Surrogate-model predictions

compound & functional & remark & result \\
\hline
Au(001)/MoN(10−11) & ML-estimated r²SCAN+rVV10 & this method has passed no lab check, and failed one on pairs that react & work of interfacial separation per unit area 2.55 J m-2 \\
chalcopyrite CuBS2(103) deposited on SiO2(101) [P4_12_12] & ML-estimated r²SCAN+rVV10 & - & interface separation energy 2.03 J m-2 \\
fcc Ni(111) deposited on tetragonal Ta2Ni(101) & ML-estimated r²SCAN+rVV10 & - & interface separation energy 4.81 J m-2 \\
hexagonal MgTe(11-20) deposited on tetragonal CuInSe2(101) & ML-estimated r²SCAN+rVV10 & - & interface separation energy 0.54 J m-2 \\
fcc Rh(110) deposited on orthorhombic Nb3B4(101) & ML-estimated r²SCAN+rVV10 & - & interface separation energy 5.43 J m-2 \\
WC-type ZrTe(10-10) deposited on orthorhombic K2Se3(110) & ML-estimated r²SCAN+rVV10 & this method failed a lab check: work of separation & interface separation energy 0.29 J m-2 \\
P63mc InN(0001)B on P-3m1 MgCl2(0001) & ML-estimated r²SCAN+rVV10 & - & interface separation energy 0.22 J m-2 \\
cubic CoGa(110) deposited on cubic HoTl(100) & ML-estimated r²SCAN+rVV10 & - & interface separation energy 3.01 J m-2 \\
hexagonal Be(10-11) deposited on hexagonal Hf5Si3(0001) & ML-estimated r²SCAN+rVV10 & - & interface separation energy 3.17 J m-2 \\
B2 PrMg(110) deposited on cubic KHgF3(110) & ML-estimated r²SCAN+rVV10 & this method failed a lab check: work of separation & interface separation energy 4.05 J m-2 \\
Pm-3m BaSnO3(100) on P-4m2 InGaAs2(100) [zincblende (110)] & ML-estimated r²SCAN+rVV10 & - & interface separation energy 1.05 J m-2 \\
I4/mmm OsAl2(110) on P42/mnm GeO2(100) & ML-estimated r²SCAN+rVV10 & - & interface separation energy 1.74 J m-2 \\